Machine-learning estimates, not calculations

Calculations on a pair made of niobium on the strontium site and carbon in an interstitial position in tetragonal SrTiO3 with ML-hybrid DFT (HSE06) (remark: shallow levels aren't counted) yield an E(3+/2+) - E_VBM of 2.57 eV.

Calculations on a pair made of carbon on the aluminum site and magnesium on the aluminum site in rhombohedral perovskite LaAlO3 with surrogate hybrid DFT (HSE06) (remark: shallow levels aren't counted) yield an E(0/2−) - E_VBM of 4.78 eV.